ML estimates (not calculations).

Calculations on BaRbAlSe3 (space group C2/m) with ML-r2SCAN+SOC yield a spin-splitting coefficient αCB of 0.0000 eV Å.

Calculations on Ra4Cu2Sc2O9 (space group Fmmm, No. 69) with ML-r2SCAN yield a density of 7.48 g/cm3.

With ML-r2SCAN+U, we obtain for MgVAs2O7 (space group P2_1/c, No. 14) a ΔE to next VB (same spin) of 0.001 eV.

With ML-r2SCAN+U+rVV10, we obtain for Sr2HoMoO6 (space group P2_1/c, No. 14) a density-of-states mass md* for holes of 4.9 m₀.

With ML-r2SCAN+rVV10 shifted to the HSE06 gap, we obtain for KCaAs (space group P63/mmc) a direct optical absorption onset E_onset at 10 μm⁻¹ of 2.65 eV.

With ML-r2SCAN, we obtain for Cu10B3Pd10C (space group F-43m, No. 216) an ε2 at 5 eV excluding the intraband (Drude) term of 5.91.

With ML-r2SCAN, we obtain for Sc6RuMg3 (space group P2_1/m, No. 11) a largest intraband plasma frequency of 1.85 eV.

Calculations on C22H36N6NiO2S4 (space group P-1, No. 2) with ML-r2SCAN+rVV10 yield a magnetization of 0.033 T.